Estimates, from a fitted model

Table. ML-estimated bandgap [eV].
Ga0.95Al0.05N | 3.4
LaZnGeP3 | 0.71
Bi5KO9Sr | 2.8
Sr3V2(SeO4)4 | 2.7
RbLa3Se5 (rubidium lanthanum selenide) | 2.2
Ca2SmV3S2O7 | 0.9
NaFe2BiO5 | 1.8
Cs2K6O10SeTe | 3.4
RbMg(GaO2)3 | 4.8
Al2Zn0.98Cd0.02S4 (aluminum zinc cadmium sulfide) | 3.6
CuAs(PTe3)2 (P-31c) | 0.8
CaGe1.98Si0.02O5 | 5.0
TiFe1.98Co0.02Si (titanium iron cobalt silicide) | 0.37
CdS0.9Se0.1 | 2.3
RbHoZnSe3 | 2.5
Mg2PdO4 (magnesium palladium oxide) | 2.1
BaGd2Ag2S5 (barium gadolinium silver sulfide) | 2.2
KNd2Ta0.4Nb0.6O6 | 4.1
K2BaSe2 (potassium barium selenide) (Ibam, orthorhombic) | 3.2
Cd0.55Te0.08Al0.45Sb0.92 | 1.1
RuIn2.89S0.11 (ruthenium indium sulfide) | 0.24
Li0.79Zn0.2Ge1.8Ga0.21N3 | 3.6
K4CdI6 (potassium cadmium iodide) | 4.1
RbLa0.5Pr0.5O2 | 4.4
Sn2SbS1.56Se0.44I3 | 1.5
AlAs0.05Sb0.95 | 1.6
Ta0.04Mo0.96S2 | 1.8
Cu0.75Cs0.25Cl (copper cesium chloride) | 3.9
Cs3P2Br7.4I1.6 | 2.5
KPbBr0.62F2.38 | 4.1
GaBiTe3 | 0.43
BiOsSe (bismuth osmium selenide) | 0.29